# Machine-learning estimates for known or invented materials

With ML-r²SCAN+rVV10, we obtain for non-crystalline 45.2SiO$_{2}$-41.8BaO-13Y$_{2}$O$_{3}$ (mol%) (remark: a learned potential made the glass) a density of 4.42 g/cm³. Calculations on the junction between β-(Al$_{x}$Ga$_{1-x}$)$_{2}$O$_{3}$ (x = 0.375) and β-Al$_{1.5}$In$_{0.25}$Ga$_{0.25}$O$_{3}$ on β-Al$_{0.5}$In$_{0.25}$Ga$_{1.25}$O$_{3}$(001) with an ML model of a dielectric-dependent hybrid + spin-orbit coupling (remark: this method failed a lab check) yield an electron barrier from the first layer into the second of 0.26 eV.